Properties predicted by machine learning:

According to ML-DFT (r2SCAN), the (110) face of RhPd3 (Pm-3m, #221) has an E_vac − EF of 4.8 eV. According to ML-r2SCAN with HSE06 band edges, substitutional Al on the Nb site in NbBaSbO6 (P-31c, #163) (remark: further charges may be stable) has a (+1/0) level relative to the valence band maximum of 1.1 eV. According to ML-r2SCAN+rVV10, Pd2SnNaK (P1, #1) has a K0 of 34 GPa. According to ML-hybrid DFT (HSE06), substitutional N on the S site in NbAg3Se2S2 (Cmm2, #35) (remark: further charges may be stable) has a (0/-1) level relative to the valence band maximum of 0.6 eV. At the ML-r2SCAN+rVV10 with HSE06 band edges level, tetragonal MnO2(100) with a tetragonal NbO2(100) overlayer shows a barrier height for holes going from the film to the substrate of 0.9 eV. According to ML-hybrid DFT (HSE06), amorphous Si0.04As0.21Te0.39Se0.36 (remark: a learned potential made the glass) has an estimated gap without tail states of 1.6 eV. According to ML-r2SCAN with HSE06 band edges, substitutional Y on the Mg site in B1 magnesium oxide (remark: further charges may be stable) has a (+1/0) level relative to the valence band maximum of 6.5 eV. According to ML-DFT (r2SCAN), Ni3GaIn3Li9Te8 (Cmmm, #65) has a Drude plasma frequency calculated with r2SCAN of 1.7 eV. At the ML-r2SCAN+U level, Ca6GeO8 (Cm) (remark: without LO-TO splitting) shows a highest Γ-point phonon frequency of 602 cm⁻¹. At the ML-DFT (r2SCAN) level, TaSnAlO6 (P42nm, #102) (temperature: 300) shows a direction-averaged phonon thermal conductivity of the isotopically pure crystal at room temperature from the Boltzmann transport equation with r2SCAN of 14 W/(m K). At the ML-DFT (r2SCAN) level, the (111) face of Ru3ThC (Pm-3m, #221) shows an E_vac − EF of 4.2 eV. At the ML-r2SCAN+D3 level, amorphous Ge0.4As0.08Sb0.17Te0.35 (remark: a learned potential made the glass) shows an estimated gap without tail states of 1.0 eV. At the ML-r2SCAN+rVV10 level, Ti8MgS16 (P-3m1, #164) shows an elastic shear modulus of 34 GPa. At the ML-DFT (r2SCAN) level, the Pt_Sn–Sn_Pt double antisite in Sn3PtCs2 (P-62m, #189) (charge: 0) shows an antisite pair formation energy (nearby sites) of 1.7 eV. According to ML-hybrid DFT (HSE06), Ba2InRuO6 (P-3m1) has a high-frequency relative permittivity of 5.0. According to ML-DFT (r2SCAN), W2Mg3Ba3O12 (R3, #146) has a high-frequency relative permittivity of 4.1.